# ML estimates for known or invented materials (not calculations)

ML-HSE06 predicts that Al₂BiMg₂Sb₇Sr₆ (P2₁/c, No. 14) has an electronic permittivity of 9.8. ML-HSE06 predicts that TlInSe2 (I4/mcm) has an electronic permittivity of 8.3. ML-r²SCAN predicts that BC₃ClCsF₉ (Cc, No. 9) has a static permittivity of 3.83. ML-r²SCAN gives the (110) face of Pt₂ThZn₄ (I4/mmm, No. 139) a work function of 3.91 eV. ML-r²SCAN+rVV10 with HSE06 band edges gives I4/mmm Ba2ZnN2(110) on P-43m Cu3NbS4(100) a valence offset (film less substrate) of 1.46 eV. ML-HSE06 predicts that AuMg₂Rb₇S₄Se₂ (Cmme, No. 67) has an electronic permittivity of 3.50. ML-r²SCAN with HSE06 band edges predicts that Pt2Ga3 on β-Ga2O3(-201) (remark: this method failed a lab check) has an electron barrier of 0.58 eV. ML-HSE06 with spin–orbit coupling predicts that Si0.0625Ge0.9375/In0.75Al0.25P on GaAs(001) (remark: this method failed a lab check) has a hole barrier from the first layer into the second of 1.00 eV.